Estimated by a model fitted to DFT

| Formula | Theory | Remark | Work of separation [J/m²] |
|---|---|---|---|
| Fm-3m ThN(111) on P63/mmc MoSe2(0001) | estimated r²SCAN+rVV10 | this method failed a lab check: work of separation | 1.45 |
| P-3m1 Sb2Te(0001) on Fm-3m KF(100) | estimated r²SCAN+rVV10 | this method failed a lab check: work of separation | 0.18 |
| I-42m V3S(100) on Fm-3m ErAs(100) | estimated r²SCAN+rVV10 | - | 2.28 |
| CuAu(101) on a Bi2O3(−101) substrate | estimated r²SCAN+rVV10 | this method failed a lab check: a work of adhesion's change between two substrates | 0.86 |
| Cmce P(010) on F-43m ZnS(100) | estimated r²SCAN+rVV10 | - | 0.37 |
| Cmcm BaPd(010) on Fm-3m Ac(100) | estimated r²SCAN+rVV10 | - | 0.9 |
| Fm-3m ErAs(100) on R-3m GaGeTe(0001) | estimated r²SCAN+rVV10 | this method failed a lab check: work of separation | 0.37 |
| Ti(0001) on a TaSi2(11−21) substrate | estimated r²SCAN+rVV10 | this method has passed no lab check, and failed one on pairs that react | 4.58 |
| R-3m PtTe(0001) on P63/mmc MoSe2(0001) | estimated r²SCAN+rVV10 | this method failed a lab check: work of separation | 0.35 |
| I-42d CuPN2(101) on R-3m CuInO2(01-12) | estimated r²SCAN+rVV10 | - | 1.12 |
| Pnma GdScO3(110) on I41/amd BaCu2O2(100) | estimated r²SCAN+rVV10 | - | 1.52 |
| I-4 ZnAl2Te4(100) on P4/nmm AgLaOS(102) | estimated r²SCAN+rVV10 | - | 0.35 |